Surrogate-model predictions

Crystal, Method, Remark, Ideal work of separation [J m⁻²]
Fm-3m HfC(100) on Fd-3m YRh2(100), surrogate r2SCAN+rVV10, -, 2.74
film of CdCN₂(01-12) [R-3m] on Si₃Ge(110) [P-4m2] [diamond structure (100)], surrogate r2SCAN+rVV10, -, 1.32
film of BiF₃(100) [Pnma] on ZrS₂(0001) [P-3m1], surrogate r2SCAN+rVV10, -, 0.29
film of Yb₃Si₅(10-11) [P-62m] on LaMg₃(110) [Fm-3m], surrogate r2SCAN+rVV10, -, 1.84
film of LiZn(100) [Fd-3m] on CaHI(001) [P4/nmm], surrogate r2SCAN+rVV10, this method failed a lab check: work of separation, 0.26
film of GaGeTe(0001) [R-3m] on Hf₂N₂S(0001) [P-3m1], surrogate r2SCAN+rVV10, -, 0.31
film of NbB(001) [Cmcm] on SiO₂(10-11) [P3₂21], surrogate r2SCAN+rVV10, this method failed a lab check: work of separation, 2.64
Fm-3m CsF(100) on P63/m Si3N4(10-10), surrogate r2SCAN+rVV10, -, 1.36
AgMg(110)/Mg-terminated KMgF₃(001) (cubic perovskite structure), surrogate r2SCAN+rVV10, this method failed a lab check: a work of adhesion's change between two substrates, 0.59
Fd-3m Bi2Sn2O7(110) on Pm-3m CsBr(110), surrogate r2SCAN+rVV10, -, 0.36
film of HoTe(100) [Fm-3m] on V₃B₄(110) [Immm], surrogate r2SCAN+rVV10, -, 2.1
film of VB(001) [Cmcm] on PdCoO₂(01-12) [R-3m], surrogate r2SCAN+rVV10, -, 3.18